| Crystal | Space group | Method | Lowest photon energy with direct absorption coefficient α_dir ≥ 10 μm⁻¹ [eV] |
|---|---|---|---|
| BaMgZnH6 | No. 36 | ML-r²SCAN shifted to the HSE06 gap | 4.74 |
| Na2Sr2MoO6 | C2/m | ML-r²SCAN shifted to the HSE06 gap | 4.37 |
| C7H8O3 | No. 2 | ML-r²SCAN+rVV10 shifted to the HSE06 gap | 4.35 |
| V3CuF5 | No. 122 | ML-r²SCAN+U shifted to the HSE06 gap | 2.37 |
| CsCrMo2O8 | No. 46 | ML-r²SCAN+U shifted to the HSE06 gap | 4.61 |
| Ba2In2O5 | Pbam | ML-r²SCAN+U shifted to the HSE06 gap | 4.07 |
| Ba2UPuS6 | No. 225 | ML-r²SCAN+U shifted to the HSE06 gap | 1.88 |
| Mg2CrF6 | No. 136 | ML-r²SCAN+U shifted to the HSE06 gap | 9.07 |
| Ba5P2S2 | Ima2 | ML-r²SCAN+rVV10 shifted to the HSE06 gap | 2.45 |
| Na2LiI3 | No. 71 | ML-r²SCAN+rVV10 shifted to the HSE06 gap | 5.69 |
| SrSiS3 | No. 12 | ML-r²SCAN shifted to the HSE06 gap | 4.60 |
| Rb2Fr2BeSb2 | No. 166 | ML-r²SCAN+rVV10 shifted to the HSE06 gap | 2.41 |
| Mg3Fe4(PO4)6 | No. 2 | ML-r²SCAN+U shifted to the HSE06 gap | 4.17 |
| CoMn2(PO4)3 | P-1 | ML-r²SCAN+U shifted to the HSE06 gap | 2.78 |
| AuB6C6N12H30I | No. 148 | ML-r²SCAN+rVV10 shifted to the HSE06 gap | 4.72 |
| Cs2LiAsO3 | No. 11 | ML-r²SCAN shifted to the HSE06 gap | 4.84 |
| RbAs(SO4)2 | No. 14 | ML-r²SCAN shifted to the HSE06 gap | 6.34 |
| Rb2TiBr5 | Pmmm | ML-r²SCAN+U+rVV10 shifted to the HSE06 gap | 4.07 |
| CaMgGeO4 | No. 74 | ML-r²SCAN shifted to the HSE06 gap | 5.88 |
| Na2KCuS2 | No. 72 | ML-r²SCAN shifted to the HSE06 gap | 3.96 |
| K6Os2CI5Br10O3 | No. 12 | ML-r²SCAN+rVV10 shifted to the HSE06 gap | 1.77 |
| BaPb2(PO4)2 | No. 166 | ML-r²SCAN shifted to the HSE06 gap | 5.38 |
| Hf6WO6N6 | No. 148 | ML-r²SCAN shifted to the HSE06 gap | 3.66 |
| Sr6HoLa(AlO3)6 | No. 148 | ML-r²SCAN shifted to the HSE06 gap | 6.79 |